Properties predicted by machine learning for known or invented materials (not calculations)

| compound | symmetry | method | result |
|---|---|---|---|
| Ir4Pd5 | I4/mmm | ML-DFT (r2SCAN) | Debye temperature θD 344 K |
| ordered CdSb0.125P0.875 | F-43m | ML-r2SCAN+rVV10 | E 61 GPa |
| Nb2DyGe | I-4 | ML-DFT (r2SCAN) | imaginary part of the dielectric constant due to interband transitions at 1 eV 38.3 |
| antifluorite Rh2P(111)/VC(111) (Fm-3m) interface | - | ML-r2SCAN+rVV10 | contact potential difference (CPD) 0.02 eV |